In place of calculations or measurements, all entries below give a machine-learned model's estimate of what the named method would yield. Some random noise has been added.

The pairing energy (isolated neutral defects minus neutral pair, positive if bound) for the nearest-neighbour configuration of the Pd_Zn substitutional defect and Te at a site normally held by O in wurtzite ZnO, according to ML-predicted HSE06, is 1.1 eV.
Property: segregation energy (dopant energy at the best interface site minus that inside the semiconductor); system: one Ta atom in an interstitial position at the interface that Si(110) forms with Mg (remark: an idealized interface); ML-predicted r2SCAN value: -1.68 eV.
The predicted relaxed separation work for the Cu(111)-on-bixbyite-type Y2O3(110) interface carrying C at 0.36 monolayer coverage (remark: not checked against measurements), using ML-predicted r2SCAN, is about 0.95 J/m2.
Entry for one Sc atom in an interstitial position sitting between the Na film and the Ge(110) surface (remark: an idealized interface): ML-predicted r2SCAN interface segregation energy (referenced to the dopant inside the semiconductor, negative if the best interface site attracts it) = about -2.6 eV.
Estimated relaxed work of separation (cost per unit area of detaching the film, with the impurity on the more favourable face) for Ru(0001) bonded to Pd-ended PdCoO2(0001) (delafossite structure) with 1.3e15 H atoms per square centimetre in between (remark: not checked against measurements) (ML-predicted r2SCAN): 3.1 J/m².
